Machine-learning estimates, not calculations

θ-Al2O3 (space group C2/m), As_i migration, +3 charge state; ML-estimated HSE06; migration barrier: 1.25 eV
zinc-blende AlAs (space group F-43m), Be_i migration, +2 charge state; ML-estimated HSE06; migration barrier: 0.48 eV
4H-SiC (space group P63mc), Hf_i migration, +2 charge state; estimated r2SCAN; migration barrier: 2.31 eV
Ge (space group Fd-3m), K migration by the interstitial mechanism, diamond-cubic, charge +1; ML-estimated HSE06; migration barrier: 1.35 eV
GaAs (space group F-43m), S migration by the interstitial mechanism, zinc-blende, charge +2; surrogate HSE06; migration barrier: 1.24 eV
tetragonal SnO (space group P4/nmm), In_i migration, +3 charge state; estimated HSE06; migration barrier: 0.87 eV
bixbyite In2O3 (space group Ia-3), Cr_i migration, +2 charge state; estimated r2SCAN; migration barrier: 1.1 eV
zinc-blende ZnTe (space group F-43m), Ge_i migration, +2 charge state; ML-predicted r2SCAN; migration barrier: 0.89 eV
BeO (space group P63mc), S migration by the vacancy mechanism, wurtzite, on O's site, paired with a vacancy of O, charge +2; ML-r2SCAN; migration barrier: 2.57 eV
hexagonal La2O3 (space group P-3m1), Si_i migration, -2 charge state; ML-predicted r2SCAN; migration barrier: 1.25 eV
fcc Au (space group Fm-3m), migration of the Se_Au–V_Au pair; surrogate r2SCAN; migration barrier: 0.45 eV
polar orthorhombic HfO2 (space group Pca21), Fe_i migration, +2 charge state; ML-predicted r2SCAN; migration barrier: 2.64 eV
bixbyite Sc2O3 (space group Ia-3), W_i migration, +2 charge state; estimated r2SCAN; migration barrier: 2.31 eV
HfZrO4 (space group Pc), Sc migration by the interstitial mechanism, ordered ferroelectric, charge +1; surrogate r2SCAN; migration barrier: 2.13 eV
fluorite-type CaF2 (space group Fm-3m), Ga_i migration, -1 charge state; ML-estimated r2SCAN; migration barrier: 0.74 eV
zinc-blende GaP (space group F-43m), B_i migration, +3 charge state; ML-predicted r2SCAN; migration barrier: 1.03 eV
tetragonal SrTiO3 (space group I4/mcm), migration of the Se_O–V_O pair, +2 charge state; surrogate r2SCAN; migration barrier: 1.18 eV
zinc-blende ZnSe (space group F-43m), Pd_i migration, neutral; surrogate HSE06; migration barrier: 0.4 eV
orthorhombic YF3 (space group Pnma), Pt_i migration, neutral; surrogate r2SCAN; migration barrier: 1.16 eV
β-Ga2O3 (space group C2/m), Mo_i migration, +6 charge state; surrogate HSE06; migration barrier: 2.07 eV
cuprite Cu2O (space group Pn-3m), Pd_i migration, neutral; ML-estimated r2SCAN; migration barrier: 0.59 eV
zinc-blende InP (space group F-43m), migration of the W_In–V_In pair, -2 charge state; estimated HSE06; migration barrier: 2.11 eV
anatase TiO2 (space group I41/amd), Ni_i migration, +1 charge state; ML-predicted r2SCAN; migration barrier: 0.71 eV
GaSb (space group F-43m), F migration by the interstitial mechanism, zinc-blende, charge -1; surrogate HSE06; migration barrier: 0.89 eV